Surrogate-model predictions

crystal	method	remark	result
film of TiN(001) on BaO(001)	ML-estimated r²SCAN+rVV10	this method failed a lab check: a work of adhesion's change between two substrates	interfacial cleavage energy 0.79 J m-2
Pm-3m YbHg(110) on Fm-3m Ir(110)	ML-estimated r²SCAN+rVV10	-	work of separation (WoS) 3.47 J m-2
AlB2-type YSi2(10-11) with a cubic ZrRh3(110) overlayer	ML-estimated r²SCAN+rVV10	-	work of separation (WoS) 4.36 J m-2
P4/mmm CoPt(101) on Pnnm Pd2B(101)	ML-estimated r²SCAN+rVV10	-	work of separation (WoS) 3.3 J m-2